Ba/AlN(0001) contact by ML-r2SCAN -> areal energy density of the interface 1.5 J m-2
ScP/ZnO(0001) contact by ML-r2SCAN -> areal energy density of the interface -2.6 J m-2
Nb3Ga/BP(001) contact by ML-r2SCAN -> areal energy density of the interface 1.0 J m-2
Sn on c-BN(001) by ML-r2SCAN -> areal energy density of the interface 4.6 J m-2
ZrVSi/H-terminated diamond(110) contact by ML-r2SCAN -> areal energy density of the interface 1.0 J m-2
Ca on AlAs(001) by ML-r2SCAN -> areal energy density of the interface -2.2 J m-2
SrSi/GaN(000-1) contact by ML-r2SCAN -> areal energy density of the interface 0.9 J m-2
ErPt3/AlN(0001) contact by ML-r2SCAN -> areal energy density of the interface 1.7 J m-2
Ta2Se/Ge(110) contact by ML-r2SCAN -> areal energy density of the interface 0.4 J m-2
NiSb/F-terminated diamond(111) contact by ML-r2SCAN -> areal energy density of the interface -4.7 J m-2
ScGa on ZnO(0001) by ML-r2SCAN -> areal energy density of the interface -5.4 J m-2
Ru2P/diamond(001) contact by ML-r2SCAN -> areal energy density of the interface 4.0 J m-2
ZrB12/α-Ga2O3(0001) contact by ML-r2SCAN -> areal energy density of the interface -0.8 J m-2
RhSn/CdSe(000-1) contact by ML-r2SCAN -> areal energy density of the interface 0.9 J m-2
Y/AlP(001) contact by ML-r2SCAN -> areal energy density of the interface -2.0 J m-2
Cr3Ge on InGaP2(110) by ML-r2SCAN -> areal energy density of the interface 1.5 J m-2
ZrZn2/InP(001) contact by ML-r2SCAN -> areal energy density of the interface -0.2 J m-2
ScPd3/InAlAs2(110) contact by ML-r2SCAN -> areal energy density of the interface 0.4 J m-2
ZrNi2Si2/3C-SiC(001) contact by ML-r2SCAN -> areal energy density of the interface 2.2 J m-2
Zr5Te4/GaN(0001) contact by ML-r2SCAN -> areal energy density of the interface 0.6 J m-2
Ti5Si3/β-Ga2O3(-201) contact by ML-r2SCAN -> areal energy density of the interface -2.2 J m-2
V3Ir/CdSe(000-1) contact by ML-r2SCAN -> areal energy density of the interface 1.2 J m-2
ZrZn2/AlN(000-1) contact by ML-r2SCAN -> areal energy density of the interface 1.3 J m-2
VPt/AlN(10-10) contact by ML-r2SCAN -> areal energy density of the interface 2.3 J m-2
TaRh3/InAs(110) contact by ML-r2SCAN -> areal energy density of the interface 0.9 J m-2
Ru2B3/4H-SiC(0001) contact by ML-r2SCAN -> areal energy density of the interface 1.2 J m-2
Sc/GaP(001) contact by ML-r2SCAN -> areal energy density of the interface -3.2 J m-2
Mo3Ga/AlGaN2(000-1) contact by ML-r2SCAN -> areal energy density of the interface 1.9 J m-2
Ti2Pd/InGaAs2(001) contact by ML-r2SCAN -> areal energy density of the interface 0.0 J m-2
NiAl on β-Ga2O3(001) by ML-r2SCAN -> areal energy density of the interface -0.9 J m-2
Eu/AlGaN2(0001) contact by ML-r2SCAN -> areal energy density of the interface 0.1 J m-2
LaPt2 on In2AsP(001) by ML-r2SCAN -> areal energy density of the interface 0.0 J m-2